# Learned estimates of DFT results for materials that may not exist

LaScO₃/PbSnO₃ heterostructure (substrate: K₀.₅Ag₀.₅NbO₃(001))
functional: an ML model of a dielectric-dependent hybrid + SOC
remark: this method failed a lab check
conduction band step from LaScO₃ to PbSnO₃: -2.57 eV